1. Fm-3m LiCl (100)/F-43m CdS (111)A heterostructure: ML-r2SCAN+rVV10 with HSE06 band edges valence band discontinuity ΔE<sub>v</sub> (positive if higher in LiCl) -2.1 eV
2. Sr<sub>2</sub>NbP<sub>4</sub>S<sub>14</sub> (Fmmm, No. 69): ML-DD-RSH-CAM with spin-orbit coupling predicted bandgap energy 2.6 eV